Formula; Space group; Case; Method; Remark; Result
SnMn6S8; P-3; -; ML-DFT (r2SCAN); -; cell volume per atom 19.3 Å3/atom
V2CSb2; P-3m1; -; ML-DFT (r2SCAN); -; Young modulus 59 GPa
CsAg2PSe4; I222; -; ML-r2SCAN+rVV10 shifted to the HSE06 gap; -; birefringence Δn at long wavelengths 0.171
Pb3SeI3Br; P21/m; -; ML-r2SCAN+rVV10 shifted to the HSE06 gap; -; threshold energy for direct absorption of 1 per micrometer 2.81 eV
a-Si0.48B0.44Zr0.08O1.78; -; -; ML-r2SCAN with HSE06's shift; "a learned potential made the glass; this method failed a lab check"; n (λ = 633 nm) 1.514
Gd3BO6; Cmc21; T/K = 300; ML-r2SCAN+U; -; ρc_v 2.43 MJ/(m³ K)
Hf4MgTi3Al3As3; Cc; -; ML-DFT (r2SCAN); -; ε_2 at 1 eV excluding the intraband (Drude) term 32.2
H6SN4O7; P21/m; -; ML-r2SCAN+rVV10; -; F_vib(50 K) 179.4 meV/atom